A fitted model's guesses

- Rb3TlW4Se10 (R3), temperature: 300: ML-r2SCAN+rVV10 mean lattice thermal conductivity with one isotope of each element at 300 K by the Boltzmann equation in r2SCAN 0.48 W/(m K)
- K3YAc2O6 (C2/m, monoclinic), at 300 K: ML-r2SCAN isotopically pure lattice thermal conductivity 3.10 W/(m K)